Estimates, from a fitted model

compound | ML-estimated atomic volume [Å³/atom]
Cr0.15Ge0.85Te: 26
EuH6O6N4: 10.2
DyBiOsO5: 13.5
Ba3B3Pb2BrO9: 16.8
BaV2Co2S8: 20
BaGd2Sc2O7: 13.9
Na7Ca4C45: 11.8
KSr(BH4)3: 11.1
Zn2Sn: 21
AsC2S2.9Se0.1NF8 (#2): 16.3
CrInO6Tb2: 12.0
Mg2H6C6N9Br: 13.6
DyFe3Cl12 (P3112): 26
CaSiP2O8: 11.1
Nd1.8Pr0.2O3: 16.1
Tl5V2Co3F21: 15.8